# Surrogate-model predictions for possibly hypothetical materials (not first-principles results)

We ran ML-r2SCAN+rVV10 with HSE06 band edges on rhombohedral AlF3(0001)/tetragonal BaTiO3(100) and found that its CBM of AlF3 relative to BaTiO3 is 2.41 eV. We ran ML-r2SCAN+rVV10 with HSE06 band edges on hexagonal BaAgP(10-10)/zircon-type NbBO4(110) and found that its CBM of BaAgP relative to NbBO4 is 0.48 eV. We ran ML-r2SCAN+rVV10 with HSE06 band edges on rhombohedral NaBiO3(0001)/hexagonal MoTe2(0001), fit 2 and found that its CBM of NaBiO3 relative to MoTe2 is -0.67 eV. We ran ML-r2SCAN+rVV10 with HSE06 band edges on hexagonal AlN(10-10)/cubic CaS(100) and found that its CBM of AlN relative to CaS is 1.66 eV.